formula  method  remark  VBM of the first layer relative to the second layer [eV]
InGaN (18.75% In)–Mg<sub>0.25</sub>Cd<sub>0.125</sub>Zn<sub>0.625</sub>O heterointerface, strained to Al<sub>0.25</sub>Ga<sub>0.75</sub>N (0001)  ML-HSE06 with spin–orbit coupling  this method failed a lab check  0.29
In<sub>0.8125</sub>Ga<sub>0.1875</sub>As<sub>0.8125</sub>Sb<sub>0.1875</sub>–AlP heterointerface, strained to GaAs (001)  ML-HSE06 with spin–orbit coupling  this method failed a lab check  1.45
GeSn (12.5% Sn)–GeSn (3.125% Sn) heterointerface, strained to Ge (110)  ML-HSE06 with spin–orbit coupling  this method failed a lab check  0.20
In0.6875Al0.3125P/Al0.8125Ga0.1875As0.625P0.375 on GaAs(001)  ML-HSE06 with spin–orbit coupling  this method failed a lab check  0.00
InGaAs (43.75% In)–In<sub>0.9375</sub>Al<sub>0.0625</sub>As<sub>0.125</sub>P<sub>0.875</sub> heterointerface, strained to GaAs (001)  ML-HSE06 with spin–orbit coupling  this method failed a lab check  0.41
AlGaSb (56.25% Al)–InAlSb (6.25% In) heterointerface, strained to InP (001)  ML-HSE06 with spin–orbit coupling  this method failed a lab check  0.16
GaAsP (12.5% P)–GaAs heterointerface, strained to InP (001)  ML-HSE06 with spin–orbit coupling  this method failed a lab check  -0.01
InGaAs (87.5% In)–HgMgS (12.5% Hg) heterointerface, strained to InAs<sub>0.75</sub>P<sub>0.25</sub> (110)  ML-HSE06 with spin–orbit coupling  this method failed a lab check  1.67
Al0.1875Ga0.8125Sb/In0.0625Al0.625Ga0.3125Sb on In0.625Al0.375As(001)  ML-HSE06 with spin–orbit coupling  this method failed a lab check  0.16
GaAsP (56.25% P)–Zn<sub>0.25</sub>Cd<sub>0.1875</sub>Mg<sub>0.5625</sub>S<sub>0.375</sub>Se<sub>0.625</sub> heterointerface, strained to In<sub>0.125</sub>Ga<sub>0.875</sub>As (001)  ML-HSE06 with spin–orbit coupling  this method failed a lab check  1.40
AlAsP (93.75% P)–InAlP (18.75% In) heterointerface, strained to GaAs (110)  ML-HSE06 with spin–orbit coupling  this method failed a lab check  -0.03
InGaP (68.75% In)–In<sub>0.125</sub>Al<sub>0.4375</sub>Ga<sub>0.4375</sub>P heterointerface, strained to GaSb (001)  ML-HSE06 with spin–orbit coupling  this method failed a lab check  -0.02
InAsP (43.75% P)–AlGaSb (81.25% Al) heterointerface, strained to GaSb (110)  ML-HSE06 with spin–orbit coupling  this method failed a lab check  -0.42
InGaAs (25% In)–In<sub>0.1875</sub>Ga<sub>0.8125</sub>As<sub>0.0625</sub>Sb<sub>0.9375</sub> heterointerface, strained to GaAs (001)  ML-HSE06 with spin–orbit coupling  this method failed a lab check  -1.06
In0.1875Ga0.8125Sb/Zn0.9375Mg0.0625Te on GaAs(110)  ML-HSE06 with spin–orbit coupling  this method failed a lab check  0.97
InGaAs (87.5% In)–Cd<sub>0.125</sub>Mg<sub>0.875</sub>S<sub>0.25</sub>Te<sub>0.75</sub> heterointerface, strained to InP (001)  ML-HSE06 with spin–orbit coupling  this method failed a lab check  0.57